Estimated by a model fitted to DFT

Crystal & Method & Remark & Work of separation [J/m²] \\
\hline
Ru(10-10)/cubic CdS(110) & ML-r2SCAN+rVV10 & this method failed a lab check: work of separation & 2.1 \\